Machine-learning estimates, not calculations

1. o-HfO2 (Pca21), Mn on Hf's site next to interstitial Be: surrogate HSE06 (remark: shallow levels aren't counted) +1/0 ionization level above the VBM 2.54 eV
2. α-Al2O3, Nb(i)^0: surrogate r2SCAN migration barrier 2.28 eV
3. wurtzite ZnO, N at an O site next to Y at a Zn site: estimated HSE06 complex binding energy for total charge +1 0.1 eV
4. wurtzite AlN (P63mc), C on N's site next to I on N's site: surrogate HSE06 (remark: shallow levels aren't counted) (+2/+1) level measured from the valence band maximum 0.88 eV